HgGa2P3H3Te [Cmc21, No. 36]
functional: ML-HSEsol
optical dielectric constant: 7.28

zirconium oxysulfide [P4/nmm, No. 129]
functional: ML-HSE06
optical dielectric constant: 8.3

Hf2CoCu2O8 [P21, No. 4]
functional: ML-r²SCAN+U and HSE06
optical dielectric constant: 6.32

Mg2V2Ni3Se4O6 [Pnma, No. 62]
functional: ML-HSE06
optical dielectric constant: 7.02

TlSc(SO4)2 [P-3m1, No. 164]
functional: ML-r²SCANh
optical dielectric constant: 2.67

C30H24CuN6O10S2 [P-1]
functional: ML-r²SCAN
r2SCAN-calculated ε_inf: 3.09

LuAsSe4 [P-1, No. 2]
functional: ML-r²SCAN and r²SCAN+rVV10
optical dielectric constant: 6.97

Co2Te2O9 [C2, No. 5]
functional: ML-HSE06
optical dielectric constant: 4.63

sodium niobate [R-3c, No. 167]
functional: ML-r²SCAN
r2SCAN-calculated ε_inf: 5.27

SnMnAsF6 [P321]
functional: ML-HSE06, on the structure from r²SCAN+U
optical dielectric constant: 2.86

LiBi2VO6 [R3, No. 146]
functional: ML-r²SCAN
r2SCAN-calculated ε_inf: 6.36

CdGa3Te2AsS2 [C2/c, No. 15]
functional: ML-r²SCAN and r²SCAN+rVV10
optical dielectric constant: 7.86